# Neural-network predictions for materials that may not exist (not simulated directly)

Tl (0001)/BeAl2O4 (100) by ML-r2SCAN+rVV10 with HSE06 band edges => electron barrier 4.76 eV
Cd(0001) on LaAlO3(11−20) (rhombohedral perovskite structure) by ML-r2SCAN+rVV10 with HSE06 band edges => electron barrier 1.25 eV
Cu(111) on InTaO4(010) (wolframite structure) by ML-r2SCAN+rVV10 with HSE06 band edges => electron barrier 1.98 eV
TiN (001)/AlF3 (11−20) by ML-r2SCAN+rVV10 with HSE06 band edges => electron barrier 1.51 eV
TiAl(101) on GaN(11−20) (wurtzite structure) by ML-r2SCAN+rVV10 with HSE06 band edges => electron barrier 0.87 eV
Cu (111)/La2SiO5 (−101) by ML-r2SCAN+rVV10 with HSE06 band edges => electron barrier 2.84 eV
Co (0001)/Ta3N5 (110) by ML-r2SCAN+rVV10 with HSE06 band edges => electron barrier 0.41 eV
Hf (0001)/Ti-terminated PbTiO3 (100) by ML-r2SCAN+rVV10 with HSE06 band edges => electron barrier 0.23 eV
Ni (001)/diamond-type C (001) by ML-r2SCAN+rVV10 with HSE06 band edges => electron barrier 4.38 eV
Bi(0001) on LaAlO3(10−10) (rhombohedral perovskite structure) by ML-r2SCAN+rVV10 with HSE06 band edges => electron barrier 2.05 eV
Cu3Au(111) on ZnWO4(010) (wolframite structure) by ML-r2SCAN+rVV10 with HSE06 band edges => electron barrier 0.77 eV
La(111) on KCl(110) (rock salt structure) by ML-r2SCAN+rVV10 with HSE06 band edges => electron barrier 1.32 eV